Machine-learning estimates, not calculations

formula & space group & system & functional & result \\
\hline
monoclinic HfO2 & P21/c & P_O-V_O complex & ML-predicted HSE06 & fixed-charge binding energy (q = +3) 0.88 eV \\
β-Ga2O3 & C2/m & single Ge atom replacing Ga next to Na at an interstitial site & estimated HSE06 & pair binding energy (Ge_Ga(+1) + Na_i(+1) → Ge_Ga–Na_i(+2)) -0.37 eV \\